Estimates, from a fitted model

# ML-estimated lattice parameter a [Å]; ML-estimated room-temperature thermal conductivity [W/mK]; ML-estimated bulk modulus [GPa]
Ir2S9Cl6 (space group I41/a): 11.50, 2.62, 14.3
Tl3Li2GaMo4O16 (space group I-42d): 8.88, 1.15, 35.1
NiBr2O6 (space group Pa-3): 6.86, 2.85, 37.0
Mg2GaAgSe4 (space group I-42m): 5.950, 1.24, 53
LaBr3F12 (space group R-3c): 10.68, 0.93, 16.1
Ba0.92Pt4Sb7.7Sn4.3 (space group Im-3): 9.64, 3.62, 93
CsBS2 (space group R-3c): 13.10, 1.34, 13.0
Li0.9Ag0.1ScSe2 (space group I-42d): 6.211, 1.61, 52
Y2Co9B6 (space group R-3c): 6.032, 21.4, 219
As3Ru (space group Im-3): 8.31, 9.7, 134
YV12 (space group I4/mmm): 9.08, 13.5, 143
Pd2.6Mn0.4Sn (space group Fm-3m): 6.84, 25.3, 144
LaZnAl3 (space group I4mm): 4.387, 31.3, 73
LiBrO3 (space group P63): 5.762, 1.47, 30.2
YSi2Au2 (space group I4/mmm): 4.209, 29.5, 123
MgCuO2 (space group Fm-3m): 4.219, 10.5, 137
ScAu2Ga (space group Fm-3m): 6.51, 20.5, 124
PrIr4Sb12 (space group Im-3): 9.19, 3.11, 106
Dy2Au5F21 (space group P41212): 7.82, 1.06, 24.6
Ca3ZnN2O (space group P4/mmm): 3.625, 4.10, 93
Sm2Cu2GeO7 (space group P-421m): 7.25, 2.84, 131
LaFe1.86Ni0.14Si2 (space group I4/mmm): 4.004, 5.8, 114
Li0.21Ag0.79InTe2 (space group I-42d): 6.55, 0.98, 32.7
Mn3TiInS3 (space group R3m): 4.306, 2.17, 68